Machine-learning estimates, not calculations

diamond, As_C substitution paired with a Be atom at an interstitial site | ML-HSE06 | stabilization energy of the pair in As_C(+1) + Be_i(+1) → As_C–Be_i(+2) -1.21 eV